Within ML-r2SCAN meta-GGA, melt-quenched amorphous AlSiHfOxNy (Al:Si:Hf = 55:35:10, O:N = 74:26) (remark: a learned potential made the glass) is found to have a low-frequency dielectric constant of 9.

Within ML-r2SCAN with hybrid band edges, the amorphous Zr0.9Er0.1O1.67N0.19/GaN interface (remark: a learned potential made the glass; this method failed a lab check; 4f levels left out) is found to have a conduction band offset (CBO, the insulator relative to the semiconductor) of 1.1 eV.

amorphous Ge9Sb16Te38Se37 was studied in ML-r2SCAN+D3 (remark: a learned potential made the glass), where its estimated band gap Eg excluding band-tail states equals 1.2 eV.

Within ML-r2SCAN meta-GGA, amorphous As47K40Ti13 oxide (remark: a learned potential made the glass) is found to have an estimated Eg (with band tails) of 3.2 eV.

Within ML-r2SCANh, Cd2 Ni1 Rh2 (Cmcm, No. 63) is found to have an E_f of -0.1 eV/atom.

monolayer SnSe2 on Ag(110) was studied in ML-r2SCAN+rVV10 with HSE06 band edges (remark: this method failed a lab check), where its Schottky barrier to the conduction band equals 0.0 eV.

Within an ML model of the study of a defect (r2SCAN+rVV10, against HSE06's band edges), interstitial H in AgGaTeSe (I212121) (remark: further charges may be stable) is found to have an E_form (mid-gap Fermi level, growth conditions favoring the defect) of 1.6 eV.

Within ML-r2SCAN+rVV10, a face-centered cubic Au (100)/tetragonal TlSe (110) junction, coincidence cell 3 (remark: this method failed a lab check) is found to have a W_sep of 0.9 J m⁻².

Within ML-r2SCAN meta-GGA, a Cd1 Hg2 S2 Se1(112) slab (Cm, No. 8) is found to have a specific surface energy of 0.3 J m⁻².

a Ca1 Co5(21-30) slab (P6/mmm, No. 191) was studied in ML-r2SCAN meta-GGA, where its work function equals 3.5 eV.

Within ML-r2SCAN meta-GGA, Ba1 F1 Na1 O4 S1 (Pnma, No. 62) (remark: without LO-TO splitting) is found to have a highest phonon wavenumber at q = 0 (without LO–TO splitting) of 1171 cm-1.

the In0.8125Ga0.1875P/Al0.25Ga0.75Sb interface (substrate: InP(001)) was studied in ML-HSE06 + spin-orbit coupling (remark: this method failed a lab check), where its conduction band step from the first layer to the second layer equals 0.6 eV.

Arsenic-site sulfur (S_As) in As2 Be1 (C2/c, No. 15) was studied in ML-HSE06 hybrid DFT (remark: further charges may be stable), where its (0/+1) thermodynamic transition level above the valence band edge equals 0.5 eV.

Within ML-r2SCAN meta-GGA, Sr2Hf2W2O9F6 (Cc) is found to have a K0 of 72 GPa.

Cl1 P1 (P2/m, No. 10) was studied in ML-rev-vdW-DF2, where its E_f equals -0.5 eV/atom.

Co3 Fe4 Ge3 Mg1 (P-1, No. 2) was studied in ML-DFT (PBEsol), where its intrinsic resistivity at 300 K equals 47 micro-ohm cm.

Within ML-r2SCAN+rVV10, melt-quenched amorphous WYOxNy (W:Y = 79:21, O:N = 72:28) (remark: a learned potential made the glass) is found to have a Young's modulus of 76 GPa.

Within ML-r2SCAN meta-GGA, an O10 P2 Sr5(10-2) slab (P2_1/c, No. 14) is found to have a specific surface energy of 0.8 J m⁻².

A neutral Ti vacancy in Ti6Rh7Al16 (Fm-3m) (Ti-rich) was studied in ML-r2SCAN meta-GGA, where its formation enthalpy equals 2.3 eV.

P-31c Ti3O(0001) on P4/nmm SnO(001) was studied in ML-r2SCAN+rVV10 (remark: this method failed a lab check), where its W_sep equals 1.8 J m⁻².

Within ML-r2SCAN meta-GGA, LaPuSe3 (Pnma) is found to have an estimated electronic band gap of 0.3 eV.

Within ML-r2SCAN+rVV10, Ag1 Cs2 H4 (P2_1/m, No. 11) is found to have a bare plasma frequency ωpl of 1.8 eV.

Within ML-r2SCAN+rVV10, Br6 Gd1 Y1 (C2, No. 5) (remark: without LO-TO splitting) is found to have a highest phonon wavenumber at q = 0 (without LO–TO splitting) of 212 cm-1.

Cs4Mn2BiAs (Amm2) was studied in ML-HSE06 hybrid DFT, where its estimated electronic band gap equals 1.3 eV.